# A fitted model's guesses for materials that may not exist (not simulated directly)

We ran ML-hybrid DFT (HSE06) on the rubidium sodium beryllium hydride Rb3NaBe2H8 (space group P-3m1) and found that its estimated band gap is 5.59 eV.
When the cesium lithium antimonide CsLi2Sb (space group Cmcm) is calculated with ML-hybrid DFT (HSE06), the estimated band gap is 1.44 eV.
When the calcium zirconium lead oxide Ca2Zr2PbO8 (space group Pm-3m) is calculated with ML-evGW0, the estimated band gap is 3.70 eV.
When BaYO(BO3) (space group Ama2) is calculated with ML-hybrid DFT (HSE06), the estimated band gap is 5.55 eV.
We ran ML-DD-RSH-CAM with spin-orbit coupling on the scandium indium oxide ScIn3O6 (space group I4_1/amd) and found that its estimated band gap is 4.35 eV.
We ran ML-hybrid DFT (HSE06) on Sr2(OH)3Cl (space group Pnma) and found that its estimated band gap is 6.28 eV.
When the neodymium uranium oxide Nd6UO12 (space group R-3) is calculated with ML-hybrid DFT (HSE06) (remark: 4f levels left out), the estimated band gap is 3.70 eV.
We ran ML-hybrid DFT (HSE06) on the strontium gadolinium oxide Sr3Gd4O9 (space group R3) and found that its estimated band gap is 4.80 eV.
When Sc2CoGe2 (space group C2/m) is calculated with ML-hybrid DFT (HSE06), the estimated band gap is 0.00 eV.
When RbScZrO4 (space group P-421m) is calculated with ML-hybrid DFT (HSE06), the estimated band gap is 5.05 eV.
When Mg3TaInNO9 (space group C2/c) is calculated with ML-hybrid DFT (HSE06), the estimated band gap is 3.03 eV.
When intermetallic Ca2GaFe8Co6 (space group P2_1) is calculated with ML-hybrid DFT (HSE06), the estimated band gap is 0.00 eV.
When the potassium silver rhodium fluoride KAg2RhF6 (space group R-3) is calculated with ML-GW (G0W0 from HSE06), the estimated band gap is 5.55 eV.
When the zinc beryllium selenide ZnBe4Se5 (space group I-4m2) is calculated with ML-hybrid DFT (HSE06), the estimated band gap is 3.40 eV.
When the sodium scandium indium sulfide Na4Sc3InS8 (space group R-3m) is calculated with ML-hybrid DFT (HSE06), the estimated band gap is 2.24 eV.
When the hafnium technetium oxide HfTc3O8 (space group Cm) is calculated with ML-hybrid DFT (HSE06), the estimated band gap is 2.07 eV.